Estimated by a model fitted to DFT

{"compound": "cubic gallium arsenide", "system": "defect pair of interstitial Ni and a Sn substitutional on Ga", "method": "ML-predicted HSE06", "binding energy (positive if they attract) (between neutral defects) [eV]": 0.04}
{"compound": "monoclinic ZrO2", "space_group": "P21/c", "system": "Be on Zr's site next to Sn on Zr's site", "method": "ML-estimated HSE06", "binding energy (positive if they attract) (Fermi level at the conduction band's bottom) [eV]": -0.11}